At the ML-r²SCAN+rVV10 level, C₃₂H₂₄N₂O₂ (space group C2, monoclinic) shows a cohesive energy of 5.3 eV per atom.